Predictions of a model fitted to DFT for known or invented materials.

ML-DFT (r2SCAN) run on CaFe2GeSi [I4mm] finished: elastic stiffness C44 = 63.6 GPa
ML-DFT (r2SCAN) run on Ta4RuSi [I422] finished: elastic stiffness C44 = 118.3 GPa
ML-DFT (r2SCAN) run on Mg3Al2Zn13Sb3Ir6 [P3m1] finished: elastic stiffness C44 = 33.6 GPa
ML-DFT (r2SCAN) run on Gd3Co3Al [Pm] finished: elastic stiffness C44 = 26.5 GPa
ML-DFT (r2SCAN) run on Ca3MgGa7Ir7 [P4/mmm] finished: elastic stiffness C44 = 37.1 GPa
ML-DFT (r2SCAN) run on Rb18HgTe4RhO24 [P21] finished: elastic stiffness C44 = 16.5 GPa
ML-DFT (r2SCAN) run on La4YNi2Ag [R-3m] finished: elastic stiffness C44 = 12.4 GPa
ML-DFT (r2SCAN) run on TiMn2Al3 [Cmmm] finished: elastic stiffness C44 = 105.2 GPa